Approximate values from a learned model for possibly hypothetical materials (not simulated directly):

ML-r²SCAN run on Ru in Au at 900 K finished: Gibbs free energy of grain boundary segregation = -0.11 eV
ML-r²SCAN run on trigonal SrMgZnTeO6 [P-3, no. 147] finished: ε_inf = 3.37